Surrogate-model predictions

ML-predicted r2SCAN+rVV10 predicts that the PdCoO₂ (01-15) (R-3m)/LiF (100) (Fm-3m) interface (remark: this method failed a lab check: work of separation) has a work of separation of 0.72 J/m².
ML-predicted r2SCAN+rVV10 predicts that the TiSb₂ (101) (I4/mcm)/Al (100) (Fm-3m) interface has a work of separation of 1.69 J/m².
ML-predicted r2SCAN+rVV10 predicts that the ZrN (100) (Fm-3m)/TlF₃ (010) (Pnma) interface (remark: this method failed a lab check: work of separation) has a work of separation of 5.77 J/m².
ML-predicted r2SCAN+rVV10 predicts that Pm-3n V3Ge(100) on Fm-3m Cs2SnCl6(100) (remark: this method failed a lab check: work of separation) has a work of separation of 0.44 J/m².